ML-r2SCAN+rVV10 with HSE06 band edges gives ZnCN2(100) grown on MgAs4(101) a valence offset (film less substrate) of -1.79 eV.
ML-HSEsol gives Bi1 Li3 S3 (#148) a formation energy of -1.06 eV per atom.